Surrogate-model predictions

o-hafnium oxide in Pca2₁, #29, nitrogen-nitrogen pair (N_{O}–Nᵢ)
functional: ML-predicted HSE06
remark: shallow levels aren't counted
trap depth E_c − E_t (0/2-): 2.88 eV

Al2O3 in R-3c, Nb migration by the interstitial mechanism, corundum, charge +2
functional: ML-estimated r2SCAN
migration barrier: 3.26 eV

monoclinic ZrO2 in P21/c, Ti on Zr's site next to interstitial Na
functional: ML-HSE06
remark: shallow levels aren't counted
trap level E_t − E_v (2+/+): 0.3 eV

gallium nitride (GaN), iron-lanthanum pair (Fe_{Ga}–La_{Ga})
functional: ML-HSE06
pairing energy (neutral defects, energy cost of separating the pair): 0.13 eV

4H-SiC in P63mc, C on Si's site next to interstitial Li
functional: ML-predicted HSE06
pairing energy (neutral defects, energy cost of separating the pair): 0.66 eV

beta-gallium oxide, calcium-vacancy pair (Ca_{Ga}–V_{Ga})
functional: ML-predicted HSE06
pairing energy ((Ca_{Ga}–V_{Ga}) (q = 0) from Ca_{Ga} (q = -1) + V_{Ga} (q = +1), energy cost of separating the pair): 0.91 eV

anatase (titanium dioxide), tungsten-beryllium pair (W_{Ti}–Beᵢ)
functional: estimated HSE06
pairing energy (neutral defects, energy cost of separating the pair): 0.09 eV

cubic diamond (carbon), beryllium-hydrogen pair (Beᵢ–Hᵢ)
functional: ML-predicted HSE06
pairing energy ((Beᵢ–Hᵢ) (q = 0) from Beᵢ (q = 0) + Hᵢ (q = 0), energy cost of separating the pair): 2.39 eV